Machine-learning estimates, not calculations

At the ML-HSE06 level, the Sn-on-C substitution and an interstitial Cl atom on neighbouring sites in 4H-SiC shows a binding energy at E_F = the conduction band's bottom of 0.35 eV.